Machine-learning estimates for real and hypothetical materials (not calculations).

Compound	Functional	Remark	Separation work [J m⁻²]
Ir(111) on W-terminated W2B(001)	ML-r2SCAN+rVV10	this method failed a lab check	6.4